Estimates from a network trained on simulations for possibly hypothetical materials.

| Crystal | Symmetry | Method | Remark | Estimated VBM–CBM gap [eV] |
|---|---|---|---|---|
| tetragonal BaNa$_{10}$Pt$_2$Rh$_2$O$_{13}$ | P4$_2$/mnm | ML-HSE | - | 1.86 |
| orthorhombic Sn$_3$TiO$_8$ | Aea2 | ML-HSE | - | 3.61 |
| Cu3PaF8 | C222 | ML-HSE | - | 1.37 |
| orthorhombic TmAlSe$_3$ | Ama2 | ML-HSE06+D3 | 4f levels left out | 2.77 |
| rhombohedral Rb$_4$MgAs$_2$ | R$\bar{3}$m | ML-evGW0 | - | 1.67 |
| C9H5Zn3 | P21/c | ML-HSE | - | 2.90 |
| rhombohedral CuTiON | R3m | ML-HSE | - | 1.85 |
| monoclinic Gd$_2$NiPtO$_6$ | P2$_1$/c | ML-HSE | - | 3.48 |
| orthorhombic Y$_3$SeO$_7$ | C222$_1$ | ML-HSE | - | 0.32 |
| orthorhombic Na$_2$BeSiO$_4$ | Pca2$_1$ | ML-G0W0 with spin-orbit coupling | - | 8.22 |
| cubic Sr$_7$HgO$_8$ | Fm$\bar{3}$m | ML-HSE | - | 2.82 |
| hexagonal Er$_3$CuSnS$_7$ | P6$_3$ | an ML model of an optimally tuned hybrid with spin-orbit coupling | 4f levels left out | 2.72 |